These calculated values have been blurred a little, so none is exact

Formula, Symmetry, System, Method, Result
WSe2, -, "Pd atom at an interstitial site carrying total charge 0, bulk 2H", approximate r2SCAN, energy barrier for diffusion (excluding formation) (within the (0 0 1) plane) 0.51 eV
SiC, F-43m, "vacancy-mediated N diffusion, 3C, on C's site, paired with a vacancy of C, charge +2, unpaired electrons: 1", approximate r2SCAN, migration barrier (in all three dimensions) 4.33 eV
wurtzite GaN, P63mc, aluminum at a gallium site paired with an oxygen atom occupying a nitrogen site, approximate HSE06, "binding energy, neutral complex from neutral partners 0.74 eV"
GeO2, P3121, "interstitial titanium diffusion, α-quartz, charge +4", approximate r2SCAN, diffusion barrier (along [0 0 1]) 1.31 eV